None of the values below was calculated or measured; each is a machine-learned estimate of what the named method would yield. Some random noise has been added.

Question: For one Nb atom in an interstitial position located at the SiGe(110)/Sb boundary (remark: an idealized interface), what is the segregation energy (dopant energy at the best interface site minus that inside the semiconductor) in ML-r2SCAN? Answer: -1.08 eV.
For the interface segregation energy (referenced to the dopant inside the semiconductor, negative if the best interface site attracts it) for the HfSi2/Ge(001) heterointerface hosting one vanadium atom in an interstitial position (remark: an idealized interface), the ML-r2SCAN value is -3.1 eV.
For the bulk-to-interface segregation energy of P on a host lattice site at the junction of YSe and Si(001) (remark: an idealized interface), ML-r2SCAN yields about -0.8 eV.
For reference, the ML-r2SCAN segregation energy for Os on Ge(110) with Se at a site normally held by Ge at the interface (remark: an idealized interface) is -1.6 eV.
If you need the segregation energy (minimum dopant energy over interface sites minus its energy within the semiconductor) for an extra Mo atom between lattice sites at the ErAs/Ge(110) interface (remark: an idealized interface), ML-r2SCAN gives about -2.6 eV.
Our ML-r2SCAN estimate of the dopant segregation energy (positive if the dopant prefers the semiconductor interior to every interface site) for an extra O atom between lattice sites at the interface of Si(110) with an overlayer of La (remark: an idealized interface) is about -2.7 eV.
Applied to substitutional B at an interface site in the amorphous Zr0.8Sc0.2O1.9/Ge(001) stack (remark: an idealized interface; a learned potential made the glass), ML-r2SCAN gives the segregation energy per dopant atom as -1.42 eV.
For an extra F atom between lattice sites at the interface between YIn3 and Ge(111) (remark: an idealized interface), the best-site segregation energy at the ML-r2SCAN level of theory is -2.8 eV.
If you need the segregation energy per dopant atom for the RhSi/Ge(110) interface with the Nb_i defect (remark: an idealized interface), ML-r2SCAN gives about -3.4 eV.
If ML-r2SCAN is used for interstitial Sc at the interface between Ba and Si(001) (remark: an idealized interface), the resulting interface segregation energy (referenced to the dopant inside the semiconductor, negative if the best interface site attracts it) is 0.2 eV.
Based on ML-r2SCAN, the interface segregation energy (referenced to the dopant inside the semiconductor, negative if the best interface site attracts it) for a single Cr interstitial at the interface that Si(001) forms with Pd5B2 (remark: an idealized interface) is estimated at -1.6 eV.
For a single Zn interstitial where Y2Au meets Si(001) (remark: an idealized interface), the ML-r2SCAN minimum segregation energy (interface minus semiconductor interior, at the most favourable site) is -2.8 eV.
With the ML-r2SCAN functional, the dopant segregation energy (positive if the dopant prefers the semiconductor interior to every interface site) for the vanadium interstitial at the interface of Si(110) with an overlayer of La (remark: an idealized interface) works out to -2.32 eV.
The ML-r2SCAN number for the interfacial dopant segregation energy of a single S atom replacing Si at the interface of Hf2Au on SiGe(110) (remark: an idealized interface) is -3.8 eV.
System: an interstitial W atom at the Ti5Sn3/Si(001) interface (remark: an idealized interface); functional: ML-r2SCAN; best-site segregation energy: about -3.67 eV.
Entry for an extra S atom between lattice sites at the Ge(001) face beneath a layer of Sc5Si3 (remark: an idealized interface): ML-r2SCAN best-site segregation energy (interface minus semiconductor interior) = -4.0 eV.
In the case of W on Si(110) with a single Ge atom replacing Si at the interface (remark: an idealized interface), the dopant segregation energy (best interface site relative to the semiconductor interior, negative if the interface is preferred) from ML-r2SCAN is 0.42 eV.
